| Formula | Space group | System | Theory | Remark | Defect's deepest level, from the nearer band edge [eV] |
|---|---|---|---|---|---|
| MgCdTe2 | P-4m2 | Bi on Te's site | ML-r2SCAN+rVV10, against HSE06's band edges | - | 1.07 |
| Ca4Ta2O9 | P-3c1 | interstitial N | ML-r2SCAN, against HSE06's band edges | - | 2.77 |
| Al4P2I3Br3 | I-4 | Te on I's site | ML-r2SCAN, against HSE06's band edges | - | 1.23 |
| BeGeAsP | Cc | tin-on-germanium substitution (SnGe) | ML-r2SCAN, against HSE06's band edges | - | 0.210 |
| CuGaTeSe | I212121 | V on Ga's site | ML-r2SCAN+rVV10, against HSE06's band edges | - | 0.301 |
| AlTaO4 | Pbcn | interstitial N | ML-r2SCAN, against HSE06's band edges | - | 2.30 |
| Ca2Si7O16 | P-4b2 | oxygen vacancy (VO) | ML-r2SCAN, against HSE06's band edges | - | 2.97 |
| ZnGeN2 | Pna21 | Si on N's site | ML-r2SCAN, against HSE06's band edges | - | 1.43 |
| tungstia | Pnma | molybdenum-on-tungsten substitution (MoW) | ML-r2SCAN, against HSE06's band edges | - | 0.71 |
| Ga3Sr3SbSi2O14 | P321 | sodium interstitial (Na_i) | ML-r2SCAN, against HSE06's band edges | - | 0.79 |
| C | Fd-3m | B on C's site | ML-r2SCAN, against HSE06's band edges | - | 0.71 |
| carborundum | P6_3mc | sulfur-on-carbon substitution (SC) | ML-r2SCAN+rVV10, against HSE06's band edges | - | 0.68 |
| SnCd2SiP4 | I-4 | iron-on-tin substitution (FeSn) | ML-r2SCAN, against HSE06's band edges | - | 0.61 |
| yttrium(III) fluoride | Pnma | hydrogen interstitial (H_i) | ML-r2SCAN, against HSE06's band edges | - | 3.72 |
| elemental nitrogen | Fd-3m | substitutional aluminum (AlN) | ML-r2SCAN, against HSE06's band edges | - | 2.80 |
| Sb2O5S | C2/c | tin-on-antimony substitution (SnSb) | ML-r2SCAN+rVV10, against HSE06's band edges | - | 1.56 |
| CdBe2Te3 | R-3 | indium-on-beryllium substitution (InBe) | ML-r2SCAN+rVV10, against HSE06's band edges | - | 0.78 |
| AsIn3S4 | Cc | silver interstitial (Ag_i) | ML-r2SCAN+rVV10, against HSE06's band edges | - | 0.217 |
| LiZn2InTe4 | Pmn21 | Rh on Zn's site | ML-r2SCAN, against HSE06's band edges | - | 0.80 |
| Si2ErBiO6 | C2/m | tin-on-bismuth substitution (SnBi) | ML-r2SCAN, against HSE06's band edges | 4f levels left out | 0.97 |
| BiAl2P | I-42d | gold-on-aluminum substitution (AuAl) | ML-r2SCAN+rVV10, against HSE06's band edges | - | 0.65 |
| hexagonal mercury monoxide | - | hydrogen interstitial (H_i) | ML-r2SCAN+rVV10, against HSE06's band edges | - | 0.350 |
| GaIn7Sb8 | F-43m | zinc interstitial (Zn_i) | ML-r2SCAN+rVV10, against HSE06's band edges | - | 0.088 |
| Al2Ag2Se3S | C2 | vanadium-on-aluminum substitution | ML-r2SCAN, against HSE06's band edges | - | 0.79 |
| SnCdCu2Se2S2 | C2 | hydrogen interstitial (H_i) | ML-r2SCAN, against HSE06's band edges | - | 0.150 |
| Al2CS | I-42d | tin-on-aluminum substitution (SnAl) | ML-r2SCAN, against HSE06's band edges | - | 0.370 |
| gallium monotelluride | R3m | hydrogen interstitial (H_i) | ML-r2SCAN+rVV10, against HSE06's band edges | - | 0.366 |
| La2SiO4Te | Pbcm | Sr on La's site | ML-r2SCAN, against HSE06's band edges | - | 0.427 |
| InRb3O3 | P2_1/c | oxygen vacancy (VO) | ML-r2SCAN, against HSE06's band edges | - | 1.28 |
| zinc monoxide | P6_3mc | copper-on-zinc substitution (CuZn) | ML-r2SCAN, against HSE06's band edges | - | 0.82 |
| ZnCd3S4 | P-43m | Mg on Zn's site | ML-r2SCAN+rVV10, against HSE06's band edges | - | 0.266 |
| yttrium orthotantalate | C2/c | sodium interstitial (Na_i) | ML-r2SCAN, against HSE06's band edges | - | 0.90 |